Calculated results with some random noise added

Compound	Symmetry	System	Method	Remark	Result
wurtzite GaN	P63mc	C on Ga's site next to a vacancy of N	approximate HSE06	C_Ga–v_N can rearrange into a lower defect	binding energy evaluated at mid-gap 0.81 eV
α-Al2O3	-	interstitial W atoms with charge +2, unpaired electrons: 2	approximate r2SCAN	1 of the search's elastic bands or relaxations gave no result, which could hide a lower path	migration barrier (along [0 0 1]) 3.67 eV
ZnS	F-43m	+1 state of As on interstitial sites, zinc-blende	approximate HSE06	-	activation energy for migration (in all three dimensions) 0.54 eV
3C-SiC	-	interstitial Mn atom in the +2 charge state, unpaired electrons: 5	approximate HSE06	-	energy barrier for diffusion (excluding formation) (in all three dimensions) 2.84 eV
α-quartz SiO2	P3221	single Si vacancy in the first coordination shell of the Zr_Si substitutional defect	approximate HSE06	a lower state of Zr_Si–v_Si(+1) may be missing; Zr_Si–v_Si can rearrange into a lower defect	stabilization energy of the pair in Zr_Si(0) + v_Si(0) + h⁺ → Zr_Si–v_Si(+1) 3.36 eV
monoclinic ZrO2	-	N on the O sublattice adjacent to a single H interstitial	approximate HSE06	-	complex binding energy for total charge 0 0.62 eV
HfZrO4	Pc	interstitial Ti diffusion, ordered ferroelectric, charge +2, unpaired electrons: 2	approximate HSE06	r2SCAN's barrier changed by +0.37 eV from the smaller supercell to the larger, so it may not be converged in the cell's size; If the spin changes on the way, to 0 unpaired electrons, the barrier in r2SCAN could be as low as 2.49 eV; If the spin changes on the way, to 0 unpaired electrons, the barrier in HSE06 could be as low as 2.69 eV	migration barrier (along [1 0 0]) 2.31 eV
Ta	Im-3m	O interstitial, bcc	approximate r2SCAN	-	hopping barrier for long-range diffusion (in all three dimensions) 0.98 eV
silicon	-	As_Si-N_i complex	approximate HSE06	-	binding energy (positive if they attract) (As_Si(+1) + N_i(+1) → As_Si–N_i(+2)) -0.19 eV
HfO2	-	Hf-site Nb with an adjacent Hf vacancy with charge -3, monoclinic	approximate r2SCAN	-	migration barrier (along [0 0 1]) 3.34 eV
rhombohedral LaAlO3	R-3c	complex of a Hf_Al substitution and a Sr_La substitution	approximate HSE06	-	equilibrium binding energy at the valence band's top 0.03 eV
zinc-blende GaAs	-	substitutional gallium on the arsenic sublattice next to magnesium replacing a gallium atom	approximate HSE06	-	binding energy with pair and constituents neutral 0.83 eV
Cu2O	-	Mo in interstitial configuration carrying total charge +2, cuprite	approximate HSE06	The search reached its limit of time before it had tried every likely hop, so a lower path is likelier than usual	kinetic barrier to long-range diffusion (in all three dimensions) 0.7 eV
SnO	P4/nmm	-1 state of Cl interstitial, tetragonal	approximate HSE06	-	rate-limiting migration barrier (within the (0 0 1) plane) 0.04 eV
rutile SnO2	-	-4 state of Si_Sn + V_Sn complex	approximate r2SCAN	-	migration barrier (along [0 0 1]) 2.08 eV
diamond-cubic Ge	Fd-3m	substitutional Al on the Ge site with the F_i defect as its nearest neighbour	approximate HSE06	-	binding energy (positive if they attract) (Al_Ge(-1) + F_i(+1) → Al_Ge–F_i(0)) 0.97 eV